Estimated by a model fitted to DFT

Crystal  Functional  Remark  Work of separation [J/m²]
NbRh3(100)/tetragonal PbTiO3(210) interface  ML-predicted r2SCAN+rVV10  this method failed a lab check: work of separation  2.47
PbTe(100)/Y2Ge2O7(001) interface  ML-predicted r2SCAN+rVV10  -  0.7